Estimates for ideal, clean interfaces

| crystal | functional | remark | result |
|---|---|---|---|
| δ-TaNi$_{3}$(010) on an orthorhombic BaPd(010) substrate | estimated r2SCAN+rVV10 | - | interface separation energy 2.5 J m-2 |
| hexagonal LiPd(10-11) on a tetragonal Hf$_{3}$Si$_{2}$(100) substrate | estimated r2SCAN+rVV10 | - | interface separation energy 3.03 J m-2 |
| interface between Hf(0001) and KCl(001) (rock salt type) | estimated r2SCAN+rVV10 | this method failed a lab check: a work of adhesion's change between two substrates | work of interfacial separation per unit area 0.53 J m-2 |
| cubic LaMg(100) on a hexagonal LaGa$_{2}$(10-12) substrate | estimated r2SCAN+rVV10 | - | interface separation energy 2.11 J m-2 |